Values estimated by a neural network for real and hypothetical materials.

crystal & space group & case & theory & remark & (0/−) acceptor level above the valence band [eV] \\
\hline
AgMg$_2$AlSe$_4$ & #121 & Se-site N (N$_\text{Se}$) & ML-r2SCAN+rVV10 with HSE06 band edges & further charges may be stable & 0.65 \\
RbBaVSe4 & Pnma & Ba on V's site & ML-HSE06 & further charges may be stable & 0.89 \\
krieselite (Al$_2$GeO$_4$F$_2$) & - & F-site S (S$_\text{F}$) & ML-r2SCAN with HSE06 band edges & further charges may be stable & 3.88 \\
La$_2$Tm$_3$BiTe$_3$Se$_6$ & #129 & Te-site As (As$_\text{Te}$) & ML-DD-RSH-CAM & further charges may be stable; 4f levels left out & 0.06 \\
CdAl$_2$SiAs$_4$ & #121 & Si vacancy (V$_\text{Si}$) & ML-HSE06 & further charges may be stable & 1.31 \\
CuPt$_2$S$_4$ & #10 & S-site F (F$_\text{S}$) & ML-r2SCAN with HSE06 band edges & further charges may be stable & 0.82 \\
SiO$_2$ & #20 & Si-site Al (Al$_\text{Si}$) & ML-HSE06 & further charges may be stable & 1.48 \\
ordered CuGa$_{0.5}$Al$_{0.5}$S$_2$ & #121 & Ga vacancy (V$_\text{Ga}$) & ML-HSE06 & further charges may be stable & 0.42 \\
Na3Bi2InS6 & C2/m & Sb on S's site & ML-HSE06 & further charges may be stable & 0.89 \\
NiO2 & P-3m1 & C on O's site & ML-HSE06 & further charges may be stable & 1.74 \\
Bi$_2$Te$_3$ & #166 & Bi-site Sn (Sn$_\text{Bi}$) & ML-r2SCAN+rVV10 with HSE06 band edges & further charges may be stable & 0.08 \\
BaMgAl3AgSe7 & P-1 & Ba on Al's site & ML-r2SCAN+rVV10 with HSE06 band edges & further charges may be stable & 0.78 \\
Cd$_2$SiO$_4$ & #62 & Si self-interstitial (Si$_\text{i}$) & ML-HSE06 & further charges may be stable & 3.62 \\
BaPbTeO6 & P312 & Pb on Te's site & ML-r2SCAN with HSE06 band edges & further charges may be stable & 1.57 \\
Y2AlF9 & P-3m1 & Al on Y's site & ML-r2SCAN with HSE06 band edges & further charges may be stable & 8.36 \\
Ta$_2$Pd$_3$Se$_8$ & #55 & Ta-site Ni (Ni$_\text{Ta}$) & ML-r2SCAN with HSE06 band edges & further charges may be stable & 0.77 \\
ZnInPSe & R3m & P vacancy & ML-DD-RSH-CAM & further charges may be stable & 1.38 \\
Cu$_2$ZnSiTeS$_3$ & #8 & Te-site N (N$_\text{Te}$) & ML-HSE06 & further charges may be stable & 0.06 \\
AgCuCdSiS$_4$ & #82 & S-site F (F$_\text{S}$) & ML-r2SCAN with HSE06 band edges & further charges may be stable & 1.90 \\
Cd$_3$Fe$_5$Ga$_4$S$_{16}$ & #1 & Cd vacancy (V$_\text{Cd}$) & ML-HSE06 & further charges may be stable & 0.62 \\
Zr3Sn2Se8 & C2/m & Nb on Zr's site & ML-r2SCAN+rVV10 with HSE06 band edges & further charges may be stable & 0.74 \\
BiSb$_3$Te$_6$ & #166 & Bi-site Pb (Pb$_\text{Bi}$) & ML-HSE06 & further charges may be stable & 0.00 \\
Mg$_3$BaTe$_4$ & #115 & Te on the Ba site (Te$_\text{Ba}$) & ML-r2SCAN+rVV10 with HSE06 band edges & further charges may be stable & 1.53 \\
Hf3ZrO8 & P-1 & Zr on Hf's site & ML-HSE06 & further charges may be stable & 5.35 \\
AuGaSiO$_5$ & #8 & Si-site Fe (Fe$_\text{Si}$) & ML-r2SCAN with HSE06 band edges & further charges may be stable & 1.58 \\
NiAu$_2$F$_8$ & #14 & Ni on the Au site (Ni$_\text{Au}$) & ML-DD-RSH-CAM & further charges may be stable & 3.80 \\
MgBe$_2$Si$_2$O$_7$ & #31 & Be-site vanadium & ML-HSE06 & further charges may be stable & 6.52 \\
Sr$_4$Ta$_2$O$_9$ & #176 & O-site F (F$_\text{O}$) & ML-r2SCAN with HSE06 band edges & further charges may be stable & 5.16 \\
α-Mg$_2$C$_3$ & - & C vacancy (V$_\text{C}$) & ML-DD-RSH-CAM & further charges may be stable & 2.46 \\
Cd$_2$BeTe$_3$ & #36 & Be self-interstitial (Be$_\text{i}$) & ML-r2SCAN+rVV10 with HSE06 band edges & further charges may be stable & 1.92 \\
wurtz-stannite Cu$_2$ZnSiS$_4$ & - & S-site N (N$_\text{S}$) & ML-HSE06 & further charges may be stable & 0.61 \\
Sr$_7$GeN$_6$ & #60 & Ge-site Al (Al$_\text{Ge}$) & ML-r2SCAN with HSE06 band edges & further charges may be stable & 0.67 \\